1. rhombohedral Ba2Pd3PtSn4 (space group #166): ML-DFT-r2SCAN interband ε2 (1.5 eV) 18.5
2. tetragonal Au4SrTe4 (space group #87): ML-DFT-r2SCAN interband ε2 (1.5 eV) 8.2
3. hexagonal Co2GeSr2 (space group #191): ML-DFT-r2SCAN interband ε2 (1.5 eV) 15.5
4. HfTiSi (space group Pnma): ML-DFT-r2SCAN interband ε2 (1.5 eV) 24.3
5. monoclinic Ge2Mn (space group #12): ML-DFT-r2SCAN interband ε2 (1.5 eV) 29.3
6. monoclinic Pd4PtSn (space group #12): ML-DFT-r2SCAN interband ε2 (1.5 eV) 26.7
7. hexagonal Hf2P2Zn (space group #194): ML-DFT-r2SCAN interband ε2 (1.5 eV) 23.5
8. hexagonal CeRhSn (space group #189): ML-DFT-r2SCAN interband ε2 (1.5 eV) 25.1
9. monoclinic Ga2La2Ni3 (space group #12): ML-DFT-r2SCAN interband ε2 (1.5 eV) 24.2
10. orthorhombic CaPd4Pt (space group #65): ML-DFT-r2SCAN interband ε2 (1.5 eV) 26.9
11. La2NiSn2 (space group C2/m): ML-DFT-r2SCAN interband ε2 (1.5 eV) 18.6
12. YMnTa3 (space group Pm-3m): ML-DFT-r2SCAN interband ε2 (1.5 eV) 28.6